Calculated results with some random noise added

Crystal & Case & Theory & Pairing energy (N(O) (q = +1) + Li(i) (q = +1) → (N(O)–Li(i)) (q = +2), > 0 is attractive) [eV] \\
\hline
baddeleyite-type hafnium(IV) oxide & oxygen-site nitrogen paired with an interstitial lithium atom & approximate HSE06 & 0.16 \\